Neural-network predictions for possibly hypothetical materials (not simulated directly)

KSrPt3Rh5 (Pma2) by ML-r2SCAN meta-GGA => intrinsic resistivity at 300 K 29.3 micro-ohm cm